| crystal | theory | remark | formation energy E_f [eV atom⁻¹] |
|---|---|---|---|
| amorphous As61Ti39 oxynitride with 17% N | ML-DFT (r2SCAN) | a learned potential made the glass | -2.00 |
| glassy Se-As-Ge (42 at.% As and 5 at.% Ge, balance Se) | ML-r2SCAN+D3 | a learned potential made the glass | -0.03 |
| glassy silicon titanium aluminum oxide (Si₀.₄₂Ti₀.₃₅Al₀.₂₃O₁.₈₈₅) | ML-DFT (r2SCAN) | a learned potential made the glass | -2.99 |
| glassy silicon strontium aluminum oxide (Si₀.₇₄Sr₀.₁₅Al₀.₁₁O₁.₇₉₅) | ML-DFT (r2SCAN) | a learned potential made the glass | -3.02 |